These calculated values have been blurred a little, so none is exact.

What does approximate r²SCAN give for the activation energy of diffusion of Ti migration by the vacancy mechanism in Ta (Im-3m, bcc, on Ta's site, paired with a vacancy of Ta)? about 3.3 eV.
When hexagonal ZnO(10-10)/orthorhombic ZnGeN2(100) is treated with approximate r²SCAN+rVV10 with HSE06 band edges, the valence offset (film less substrate) is -0.96 eV.
According to approximate HSE06, the energy relative to the main interface site (in place of Ga, in the interior of GaAs) for manganese sitting on aluminum or gallium sites where the Al0.25Ga0.75As layer meets the underlying GaAs(001) (1.56×10¹⁴ cm⁻²) equals -0.04 eV.
In the case of Li_i at the Si0.75Ge0.25/Si(001) heterointerface (0.84×10¹⁴ cm⁻²) (remark: the alloy is an ordered stand-in), the segregation energy (from the interior of Si0.75Ge0.25) from approximate r²SCAN is -0.01 eV.
As for B on Al's site next to a vacancy of Al in wurtzite AlN (P63mc) (remark: B_Al–v_Al(+3) can rearrange into a lower defect; the host may rearrange around B_Al–v_Al(+3); B_Al–v_Al can rearrange into a lower defect), the transition level above valence band (+3/+1) with approximate r²SCAN comes out at -0.2 eV.
Question: For the Zr–F complex (Zr(In)–F(O)) in cubic indium(III) oxide, what is the binding energy (positive if they attract) (Fermi level at mid-gap) in approximate HSE06? Answer: about -0.7 eV.
Applied to Si interstitial migration in wurtzite beryllium oxide (P63mc, #186, charge state +4) (remark: In r2SCAN another form that isn't compact lies up to 0.5 eV below the one that the barrier counts from), approximate r²SCAN gives the upper bound on the migration barrier (in all three dimensions) as 2.69 eV.
The approximate HSE06 result for the binding energy (positive if they attract) (between neutral defects) of Bi on Ge's site next to N on Ge's site in diamond-cubic Ge (Fd-3m) is about 2.13 eV.
If you need the migration barrier (within the (0 0 1) plane) for Cu interstitial migration in hexagonal lanthana (P-3m1, #164, charge state +2, unpaired electrons: 1) (remark: The lowest form's or the saddle's largest moves, in the smaller cell and then in HSE06, add up to over 0.8 Å, so HSE06's value is less sure), approximate HSE06 gives 0.72 eV.
Approximate HSE06 puts the binding energy (positive if they attract) (C_O(+4) + N_O(-1) → C_O–N_O(+3)) for the N–C complex (N(O)–C(O)) in monoclinic HZO (Pc, #7, ordered alloy structure) (remark: the host may rearrange around C_O(+4); a level of C_O–N_O may be missing) at 2.7 eV.
At the approximate HSE06 level, the segregation energy (from the interior of Ge) for Tl substituting for Ge at the interface between GaAs and the Ge(110) substrate (1.46×10¹⁴ cm⁻²) is -0.2 eV.
The approximate r²SCAN+rVV10 with HSE06 band edges functional places the conduction offset (film less substrate) for trigonal La2O3(01-11)/cubic antiperovskite K3OI(100) at about 1.81 eV.
Applied to the H–Zr complex (H(i)–Zr(Y)) in cubic yttria (Ia-3, #206), approximate HSE06 gives the metastable transition level below conduction band (+2/+1) as about 0.55 eV.
Within approximate r²SCAN (VASP, relaxed), the shift of the electron barrier for Se_i in the a-Ti0.50Si0.50 layer of a contact to Si (site 3, coordination 1 Ti + 6 Si, wide sample #2) comes to about -0.1 eV.
As for Bi2Te3 on In2Se3-oct, the electron barrier from the lower sheet into the upper with approximate r²SCAN+rVV10 with HSE06 band edges comes out at 0.04 eV.
